Surrogate-model predictions

{"compound": "monoclinic zirconia", "system": "Sc–Si defect pair (Sc_Zr–Si_O)", "method": "ML-estimated HSE06", "remark": "shallow levels aren't counted", "transition level above valence band (+1/-1) [eV]": 3.26}
{"compound": "beta-silicon nitride", "system": "In–Be defect pair (In_Si–Be_i)", "method": "surrogate HSE06", "remark": "shallow levels aren't counted", "transition level above valence band (+1/-1) [eV]": 4.02}
{"compound": "4H-silicon carbide", "system": "Fe–N defect pair (Fe_Si–N_i)", "method": "ML-HSE06", "remark": "shallow levels aren't counted", "transition level above valence band (+1/0) [eV]": 0.83}
{"compound": "ordered Hf0.5Zr0.5O2", "space_group": "Pc, No. 7", "system": "Fe–La defect pair (Fe_Hf–La_Zr), chemically ordered alloy", "method": "surrogate HSE06", "remark": "shallow levels aren't counted", "transition level above valence band (+1/0) [eV]": 0.75}